formula & symmetry & method & remark & result \\
\hline
Ga$_2$Ni$_9$S$_7$O$_{26}$ & Pmmn & ML-HSE06, on the structure from r2SCAN+U & - & ε$_{inf}$ 3.45 \\
zinc gallate (001) (spinel type) covered by potassium(110) & - & ML-r2SCAN+rVV10 & this method failed a lab check & work of separation W$_{sep}$ 0.90 J/m2 \\
a-Ga$_{0.09}$Ge$_{0.11}$As$_{0.26}$Te$_{0.54}$ & - & ML-r2SCAN+D3 & a learned potential made the glass & predicted bandgap energy with band tails omitted 1.05 eV \\
amorphous SiO2/HfO2 with an oxide layer of 50% Ba and 50% Li, at 10.9×10¹⁴ cations/cm² & - & ML-r2SCAN & a learned potential made the glass; this method failed a lab check; the HfO2 is largely crystalline & threshold-voltage change (ΔV$_{TH}$) -1.199 V \\